the PbCl₂(101) (Pnma)/ZnGa₂O₄(100) (Fd3̄m) heterointerface was studied in ML-r²SCAN+rVV10 with HSE06 band edges, where its VBO (PbCl₂ − ZnGa₂O₄) equals 0.79 eV.

Within ML-r²SCAN+rVV10, C22H12S2 (P1) is found to have a K0 of 13.1 GPa.